ML-r²SCAN with HSE06 band edges predicts that an osmium vacancy defect (VOs) in Li4OsH6 (R-3c) (remark: further charges may be stable) has a charge-state transition level (-1/0) referenced to the VBM of 2.89 eV. ML-r²SCAN+rVV10 gives the (010) face of NiMnPdS4 (Imma) a surface energy γ of 0.77 J/m². ML-r²SCAN+rVV10 gives (SiO2)0.87(In2O3)0.13 glass (remark: a learned potential made the glass) a formation energy of -2.67 eV per atom. ML-r2SCAN meta-GGA gives the (100) face of Ba2NiSb2O8 (C2/c) an ionization potential of 4.08 eV. ML-r2SCAN meta-GGA predicts that the (001) face of Y2Ru2In3 (P2/c) has a surface energy γ of 1.09 J/m². ML-r²SCAN+U gives BaSnMn2O5 (P4/mmm) (remark: without LO-TO splitting) a maximum zone-center phonon frequency (no LO-TO splitting) of 637 1/cm. ML-r²SCAN+rVV10 predicts that amorphous Ag65Ga21As14 oxide (remark: a learned potential made the glass) has a density (d) of 6.48 g/cm^3. ML-r2SCAN meta-GGA predicts that amorphous Zr40Nb32Hf28 oxide (remark: a learned potential made the glass) has a static relative permittivity εr of 22.0. ML-r2SCAN meta-GGA gives Ca3YAcO6 (R-3c) an electronic contribution to the dielectric constant of 3.84. ML-r²SCAN+rVV10 gives 1L-PtTe2 contacted by CuZn(110) an unrelaxed work of separation W_sep of 0.96 J/m². ML-r²SCAN and PBEsol+U gives Sr2Cu2CoO2S2 (I4/mmm) an ε(0) of 17.5. ML-r²SCAN with HSE06 band edges predicts that a ScRu/N-terminated diamond(001) Schottky contact (remark: this method failed a lab check) has an n-type Schottky barrier height of 3.54 eV. ML-RPBE gives the (10-14) face of BaNi9P5 (P6_3/mmc) a ΔE_O (RPBE) of -0.19 eV. ML-r2SCAN meta-GGA gives a neutral iridium vacancy defect (VIr) in Fe2Ir (Cmcm) (Ir-rich limit) a defect formation enthalpy ΔHf of 1.98 eV. ML-r²SCAN+rVV10 gives C14H10GeN6S2 (C2/c) an effective mass of holes of 6.2 mₑ. ML-r²SCAN with hybrid band edges predicts that an amorphous Nb0.9Ga0.1O2.4/GaN stack (remark: a learned potential made the glass; this method failed a lab check) has a ΔEc (Nb0.9Ga0.1O2.4 relative to GaN) of 0.83 eV. ML-r2SCAN meta-GGA gives SrTiF6 (P4_2/mcm) a shear modulus G of 17.5 GPa. ML-HSE06 hybrid DFT predicts that FeInGaF6 (C2) has an electronic contribution to the dielectric constant of 2.44. ML-r2SCAN meta-GGA predicts that V3Rh on Ga2AsP(001) has an interfacial energy of 0.71 J/m². ML-r²SCAN+rVV10 with HSE06 band edges gives P6322 BaAl2O4(0001) on Fd-3m ZnAl2S4(100), fit 2 a ΔEv (BaAl2O4 relative to ZnAl2S4) of -0.92 eV. ML-r2SCAN meta-GGA predicts that CsGaCl4 (Pmmn) has an average electron effective mass of 0.59 mₑ. ML-r2SCAN meta-GGA predicts that the (11-20) face of ScAl2Ag3 (P-3) has a surface energy γ of 1.15 J/m². ML-r²SCAN+rVV10 with HSE06 band edges predicts that fluorine substituting for sulfur (FS) in GeS2 (Fdd2) (remark: further charges may be stable) has a charge-state transition level (0/+1) referenced to the VBM of 1.78 eV. ML-r2SCAN meta-GGA gives CsBaHfTaO6 (C2/m) a predicted band gap of 3.17 eV.